About these data: all values are estimated by a machine-learned model of the named method and are neither calculated nor measured. Some random noise has been added.

In this work, the neutral-interstitial binding energy for Ge containing Al at an interstitial site attached to a vacancy whose nearest neighbours include two Se at the estimated HSE06 level is 3.4 eV.
For the pair binding energy for a single Cd atom replacing B and a single S atom replacing N in adjacent positions in the BN (P63/mmc) lattice (remark: all defects neutral), the estimated HSE06 value is 6.4 eV.
For the Cu interstitial at the interface between VGe2 (CrSi2 type) and Si(111) (remark: an idealized interface), the dopant segregation energy (positive if the dopant prefers the semiconductor interior to every interface site) at the estimated r2SCAN level of theory is -1.7 eV.
As for Bi at a site normally held by Si at the buried interface of YSi-covered SiGe(001) (remark: an idealized interface), the interface segregation energy with estimated r2SCAN comes out at -1.4 eV.
For the Cr(110)/rock salt-type TiN(110) interface with 1/2 ML of Cl (remark: this method has passed no lab check, and failed one on pairs that react), estimated r2SCAN+rVV10 gives the relaxed separation work (lower of the values for leaving the impurity on the film or on the substrate) as 0.9 J/m2.
Density functional theory with estimated HSE06 puts the defect-pair binding energy for the nearest-neighbour configuration of one W atom in place of a host Si atom and vanadium substituting for Ge in SiGe, ordered as zinc blende (the real alloy is random) (remark: all defects neutral) at 2.0 eV.
If you need the bulk-to-interface transfer energy (dopant energy at the best interface site minus that in the semiconductor) for the Te_Si substitutional defect at the plane of contact between Os and Si(001) (remark: an idealized interface), estimated r2SCAN gives -2.53 eV.
The estimated HSE06 result for the pairing energy (isolated neutral defects minus neutral pair, positive if bound) of the nearest-neighbour configuration of B at a site normally held by Ge and a single Cl interstitial in Ge is 0.8 eV.
Property: interface segregation energy (referenced to the dopant inside the semiconductor, negative if the best interface site attracts it); system: substitutional Zn at an interface site in the Cr3Si/SiGe(001) stack (remark: an idealized interface); estimated r2SCAN value: -1.61 eV.
